These calculated values have been blurred a little, so none is exact

Within approximate HSE06 hybrid DFT, the C_i-Mg_Si associate in 4H-carborundum (remark: Mg_Si–C_i(+2) can rearrange into a lower defect; Mg_Si–C_i can rearrange into a lower defect) is found to have a charge-state transition level (+2/+1) referenced to the VBM of 0.2 eV.

Mg on Hf's site next to Ti on Hf's site in HfZrO4 [Pc] (an ordered alloy) was studied in approximate HSE06 hybrid DFT, where its charge-state transition level (0/−2) referenced to the VBM equals 1.64 eV.

The In_Ga-F_N associate in gallium mononitride was studied in approximate HSE06 hybrid DFT, where its charge-state transition level (+2/0) referenced to the VBM equals 2.18 eV.

Within approximate HSE06 hybrid DFT, the Ti_Hf-N_O associate in hafnon (hafnium(IV) silicate) is found to have a charge-state transition level (+2/+1) referenced to the VBM of 1.23 eV.